{"compound": "La4Zn3Ga3Sn2Au8", "space_group": "P-4m2", "method": "ML-r²SCAN", "reflectivity at 450 nm [%]": 49.9}